ML estimates for real and hypothetical materials (not calculations)

With ML-HSE06 hybrid DFT, we obtain for Ag on Be's site in CdBeSe2 in Pna21 (remark: further charges may be stable) a transition level ε(0/+) measured from the VBM of 0.1 eV.
Calculations on cubic LaN(100) on top of tetragonal Zr3GeO8(101) with ML-r2SCAN+rVV10 with HSE06 band edges yield a VBM of LaN relative to Zr3GeO8 of 2.7 eV.
Calculations on the junction between Al0.25Ga0.75P0.3125Sb0.6875 and In0.125Ga0.875As0.8125P0.1875, pseudomorphic on GaAs(001) with ML-HSE06 + SOC (remark: this method failed a lab check) yield a VBM of Al0.25Ga0.75P0.3125Sb0.6875 relative to In0.125Ga0.875As0.8125P0.1875 of 0.7 eV.
Calculations on the (31-1) surface plane of BaSn2Bi in Cm with ML-RPBE yield an E_ads(H) from RPBE of 0.3 eV.
Calculations on a Cr/AlN(000-1) Schottky junction with ML-r2SCAN with HSE06 band edges (remark: this method failed a lab check) yield a ΦBn of 2.2 eV.
With ML-r2SCAN+rVV10, we obtain for Ti2AlY5 in P-6m2 a ΔHf of 0.0 eV atom⁻¹.
With ML-r2SCAN+rVV10 with HSE06 band edges, we obtain for γ-Mg2GeO4(110) on top of tetragonal AlGaAs2(100) [zincblende (110)] a VBM of Mg2GeO4 relative to AlGaAs2 of -3.3 eV.
With ML-r2SCAN+rVV10, we obtain for a two-layer KInI4O12 slab (remark: this method failed a lab check) a work of adhesion (Wad) of 0.73 J m⁻².
With ML-r2SCAN meta-GGA, we obtain for an YGa2/InGaAs2(001) Schottky junction an interface energy of 0.1 J m⁻².
With ML-r2SCAN meta-GGA, we obtain for the (112) surface of SrMgIn3 in I-4m2 a vacuum work function of 3.8 eV.
With ML-HSE06 + SOC, we obtain for the junction between In0.75Al0.1875Ga0.0625As and InAs1−xPx (x = 0.5625), pseudomorphic on Al0.125Ga0.875Sb(001) (remark: this method failed a lab check) a CBM of InAs0.4375P0.5625 relative to In0.75Al0.1875Ga0.0625As of 0.0 eV.
Calculations on SnEuI4 in P2/m with ML-r2SCAN+rVV10 yield an effective mass of electrons of 0.5 mₑ.
Calculations on amorphous Se53Te24As23 with ML-r2SCAN meta-GGA (remark: a learned potential made the glass) yield a static dielectric constant of 16.
With ML-r2SCAN meta-GGA, we obtain for the (001) surface plane of Ni2CuSi2 in C2/m a surface energy σ of 1.6 J m⁻².
With ML-r2SCAN+U, we obtain for CeInPd2O5 in I4/mmm a ΔHf of -1.8 eV atom⁻¹.
Calculations on Br in Rh at 550 K with ML-r2SCAN meta-GGA yield a GB segregation free energy of -1.4 eV.